Read every value below as a machine-learned estimate of what the stated method would give, not as a calculation or measurement. Some random noise has been added.

We report the ML-HSE06 pair binding energy for neutral pair from neutral constituents (positive means attraction) for a Ca-on-Si substitution adjacent to a Se-on-Ge substitution in zincblende SiGe (ordered alloy structure) as about 2.9 eV.
Applied to a Be atom occupying a Zr lattice site complexed with an O-site vacancy (BeZr–VO) in monoclinic zirconia, ML-HSE06 gives the pair binding energy (neutral pair from neutral constituents, isolated defects minus complex) as 6.0 eV.
For ScNiGa₂ on silicon (001) with the H interstitial at the interface (remark: an idealized interface), the segregation energy per atom (most stable interface position minus a position inside the semiconductor) at the ML-r2SCAN level of theory is -1.18 eV.
Going by ML-HSE06, the pairing energy (energy released on pairing) for neutral defects for Be on In's site next to interstitial F in InGaZnO4 (P2/m, an ordered alloy) should be about 1.0 eV.
With exchange and correlation described by ML-r2SCAN, the bulk-to-interface segregation energy for an interface between cadmium (hcp) and silicon (110) containing interstitial Fe (remark: an idealized interface) is -0.7 eV.
[ML-HSE06] The neutral-pair binding energy for a pair of adjacent defects in monolayer tungsten diselenide comprising an adsorbed Ru atom and Sn substituting for W is about 3.4 eV.
The ML-r2SCAN result for the solute segregation energy (energy with the dopant at its preferred interface site less that with it in the semiconductor) of substitutional P on the Si site at the silicon (001) face beneath a layer of Hf₂Pd (remark: an idealized interface) is -1.1 eV.
Within the ML-r²SCAN+rVV10 approximation, the film-substrate work of separation (including relaxation, with the impurity remaining on the surface where it is more stable) for vanadium (110) bonded to tellurium dioxide (101) (paratellurite structure) with B impurities at 1.3e15 cm⁻² in between (remark: this method failed a lab check: a work of adhesion's change between two substrates) takes the value about 3.2 J/m2.
In the case of the complex formed by niobium on the germanium site and niobium on the silicon site (Nb_Ge–Nb_Si) in zinc-blende Si₀.₅Ge₀.₅ (ordered arrangement of the alloy atoms), the pair binding energy (neutral pair from neutral constituents, positive = bound) from ML-HSE06 is 1.0 eV.
At the ML-HSE06 level, the binding energy (positive if they attract) (between neutral defects) for Zr(i)-N(O) in anatase (TiO2) is about 3.1 eV.
Next is Fe on Ge's site next to interstitial Ta in diamond-cubic Ge (Fd-3m), where ML-HSE06 puts the binding energy (positive if they attract) (between neutral defects) at 2.9 eV.
This section concerns monolayer molybdenum disulfide with In occupying one Mo site sitting right next to the W adatom, whose binding energy (drop in energy from two distant neutral defects to one neutral pair) in ML-HSE06 is about 1.9 eV.
Property: binding energy (positive if they attract) (between neutral defects); system: substitutional Ti on the Ge site next to an O vacancy in tetragonal GeO2; ML-HSE06 value: -0.4 eV.
Entry for nitrogen at a substitutional site adjacent to tin at a substitutional site in Ge (germanium): ML-HSE06 binding energy E_b (> 0 is attractive) for neutral defects = 1.1 eV.
Using ML-HSE06, we find that the complex binding energy (neutral pair from neutral constituents, energy released on pairing) for a native O interstitial paired with La-site Pd (O<sub>i</sub>–Pd<sub>La</sub>) in hexagonal lanthanum oxide is -0.2 eV.
For a system consisting of substitutional N on the P site complexed with substitutional Mn on the Ga site in GaP, the ML-HSE06 binding energy (positive if they attract) (between neutral defects) is about 0.6 eV.
